Estimated by a model fitted to DFT

Fm-3m Li3Sb(111) on P42/mnm MgH2(101)
functional: ML-estimated r2SCAN+rVV10
work of separation: 0.58 J/m²

hexagonal zinc(0001) on cubic gallium arsenide (110)
functional: ML-estimated r2SCAN+rVV10
remark: this method failed a lab check: work of separation
work of separation: 0.64 J/m²

W-terminated tungsten carbide (0001) (tungsten carbide structure) with a palladium(001) overlayer
functional: ML-estimated r2SCAN+rVV10
remark: this method has passed no lab check, and failed one on pairs that react
work of separation: 5.46 J/m²

R-3c AlF3(11-20) on Pnma SrZnO2(001)
functional: ML-estimated r2SCAN+rVV10
work of separation: 1.55 J/m²

monoclinic CuAl(001) on antiperovskite Ti3InN(100)
functional: ML-estimated r2SCAN+rVV10
work of separation: 2.91 J/m²

tetragonal pentatungsten trisilicide (110) on cubic titanium nickel tin (110)
functional: ML-estimated r2SCAN+rVV10
remark: this method failed a lab check: work of separation
work of separation: 3.79 J/m²

ilmenite-type calcium stannate (0001) on trigonal praseodymium oxysulfide (0001)
functional: ML-estimated r2SCAN+rVV10
work of separation: 0.83 J/m²

hexagonal nickel antimonide (10-10) on rhombohedral RbTmS2(0001)
functional: ML-estimated r2SCAN+rVV10
remark: this method failed a lab check: work of separation
work of separation: 0.29 J/m²

R-3m Al4C3(0001) on P42/mnm FeGa3(111)
functional: ML-estimated r2SCAN+rVV10
work of separation: 1.24 J/m²

R-3m Ba2NF(10-14) on P4/nmm LaSF(001)
functional: ML-estimated r2SCAN+rVV10
work of separation: 0.73 J/m²

Pnma Nb2C(011) on Im-3m Cr(110)
functional: ML-estimated r2SCAN+rVV10
work of separation: 3.11 J/m²

silica(101) [P41212] on rhombohedral cadmium chloride (0001)
functional: ML-estimated r2SCAN+rVV10
work of separation: 1.24 J/m²